Surrogate-model predictions

Imm2 SrSi₆N₈ (010) grown on P2/c InTaO₄ (010) was studied in ML-predicted r2SCAN+rVV10, where its work of separation W_sep equals 1.58 J m-2. Within ML-predicted r2SCAN+rVV10, Sb(0001) on C(001) (diamond structure) (remark: this method failed its lab check) is found to have a work of separation W_sep of 0.6 J m-2. C2/m Gd₃BiO₃ (100) grown on Pm-3m TlBr (100) was studied in ML-predicted r2SCAN+rVV10, where its work of separation W_sep equals 0.43 J m-2. P6₃/mmc V₂GaC (0001) grown on Pm-3m TiRu (100) was studied in ML-predicted r2SCAN+rVV10, where its work of separation W_sep equals 5.12 J m-2. Fm-3m Pd (110) grown on P6/mmm LaCu₂ (0001) was studied in ML-predicted r2SCAN+rVV10, where its work of separation W_sep equals 4.2 J m-2. Fm-3m Ca (111) grown on P6/mmm YSi₂ (11-20) was studied in ML-predicted r2SCAN+rVV10, where its work of separation W_sep equals 1.81 J m-2. Within ML-predicted r2SCAN+rVV10, P6₃/mmc Ru (0001) grown on Fd-3m Ge (111) (remark: this method failed a lab check: work of separation) is found to have a work of separation W_sep of 3.14 J m-2. Within ML-predicted r2SCAN+rVV10, Cmcm HfSi₂ (001) grown on Pnma Ni₂Si (001) is found to have a work of separation W_sep of 3.83 J m-2. Within ML-predicted r2SCAN+rVV10, P-3m1 Tm₂O₂S (0001) grown on P6₃mc ZnO (0001)B is found to have a work of separation W_sep of 1.69 J m-2. Within ML-predicted r2SCAN+rVV10, Fm-3m HoS (100) grown on I4₁/a CaZnF₄ (101) (remark: this method failed a lab check: work of separation) is found to have a work of separation W_sep of 1.44 J m-2. Within ML-predicted r2SCAN+rVV10, Fe (110) on ruthenium diboride-type OsB₂ (210) (remark: this method has passed no lab check, and failed one on pairs that react) is found to have a work of separation W_sep of 3.76 J m-2. Within ML-predicted r2SCAN+rVV10, C2/m TiO(001) on R-3m RbYS2(10-14) (remark: this method failed a lab check: work of separation) is found to have a work of separation W_sep of 1.27 J m-2. Within ML-predicted r2SCAN+rVV10, Fd-3m YNi₂ (110) grown on Fm-3m ZrB₁₂ (100) is found to have a work of separation W_sep of 4.13 J m-2. R3m NiS (11-20) grown on P6/mmm La₁₀Si₈O₃ (10-10) was studied in ML-predicted r2SCAN+rVV10, where its work of separation W_sep equals 2.04 J m-2. Fd-3m TiW (100) [bcc (100)] grown on Fm-3m NaI (100) was studied in ML-predicted r2SCAN+rVV10 (remark: this method failed a lab check: work of separation), where its work of separation W_sep equals 0.66 J m-2. Na (110) on antifluorite-type Li₂O (110) was studied in ML-predicted r2SCAN+rVV10 (remark: this method failed a lab check: a work of adhesion's change between two substrates), where its work of separation W_sep equals 0.4 J m-2. Within ML-predicted r2SCAN+rVV10, Fd-3m YRh₂ (111) grown on P6₃/mmc Zn (0001) is found to have a work of separation W_sep of 3.14 J m-2. Within ML-predicted r2SCAN+rVV10, P63/mmc NbSe2(0001) on R-3m Cs2O(10-14) (remark: this method failed a lab check: work of separation) is found to have a work of separation W_sep of 0.64 J m-2. R-3m RbDyO2(10-14) on I-42d CuGaSe2(101) was studied in ML-predicted r2SCAN+rVV10, where its work of separation W_sep equals 0.63 J m-2. Within ML-predicted r2SCAN+rVV10, P4₂/nmc ZrO₂ (001) grown on I4₁/a CaMoO₄ (001) is found to have a work of separation W_sep of 2.47 J m-2. Pm-3m FeNi₃ (100) grown on Pnma SrRuO₃ (010) was studied in ML-predicted r2SCAN+rVV10, where its work of separation W_sep equals 3.57 J m-2. Within ML-predicted r2SCAN+rVV10, R32 Ni₃Se₂ (01-12) grown on I-42d AgGaSe₂ (103) (remark: this method failed a lab check: work of separation) is found to have a work of separation W_sep of 0.91 J m-2. Within ML-predicted r2SCAN+rVV10, P4/nmm PrSF (001) grown on Fm-3m AgBr (100) is found to have a work of separation W_sep of 0.95 J m-2. Pm-3m Sc₃InN (111) grown on Im-3m Nb (100) was studied in ML-predicted r2SCAN+rVV10, where its work of separation W_sep equals 2.95 J m-2.